crystal, space group, system, functional, remark, acceptor ionization energy (0/−) [eV]
KClO4, I41/a, C on O's site, ML-HSE, further charges may be stable, 5.33
Ba2LaAg5Te6, C2/m, Mg on La's site, ML-HSE, further charges may be stable, 0.01